Estimated by a model fitted to DFT

a CsCl-type TbMg(111)/orthorhombic ScSi(010) stack was studied in estimated r2SCAN+rVV10, where its interface separation energy equals 1.84 J/m2.
a tetragonal WSi2(001)/monoclinic Pt5Se4(001) stack was studied in estimated r2SCAN+rVV10, where its interface separation energy equals 2.05 J/m2.
a tetragonal Fe2B(211)/face-centered cubic Pt(111) stack was studied in estimated r2SCAN+rVV10, where its interface separation energy equals 4.73 J/m2.
Within estimated r2SCAN+rVV10, a tetragonal ZnGa2Te4(100)/cubic RbAu(100) stack is found to have an interface separation energy of 1.05 J/m2.
Within estimated r2SCAN+rVV10, a cubic Nb3Sn(100)/cubic YN(100) stack (remark: this method failed a lab check: work of separation) is found to have an interface separation energy of 2.12 J/m2.
an ε-Cu15Si4(110)/cubic FeCo(110) stack was studied in estimated r2SCAN+rVV10, where its interface separation energy equals 3.55 J/m2.
a β-Ta2N(11-2-1)/tetragonal FePd(101) stack was studied in estimated r2SCAN+rVV10, where its interface separation energy equals 3.68 J/m2.
Fm-3m PtSn2(111) on P-4m2 AlGaAs2(100) [zincblende (110)] was studied in estimated r2SCAN+rVV10 (remark: this method failed a lab check: work of separation), where its interface separation energy equals 0.91 J/m2.
R-3m RbYS2(0001) on Fm-3m SrF2(111) was studied in estimated r2SCAN+rVV10, where its interface separation energy equals 0.16 J/m2.
Within estimated r2SCAN+rVV10, a cubic ZrB12(100)/cubic AlP(100) stack (remark: this method failed a lab check: work of separation) is found to have an interface separation energy of 2.15 J/m2.
a rhombohedral HgIn(01-12)/rhombohedral Bi(01-12) stack was studied in estimated r2SCAN+rVV10, where its interface separation energy equals 0.77 J/m2.
Within estimated r2SCAN+rVV10, a B2 SmRh(110)/cubic BAs(110) stack (remark: this method failed a lab check: work of separation) is found to have an interface separation energy of 2.54 J/m2.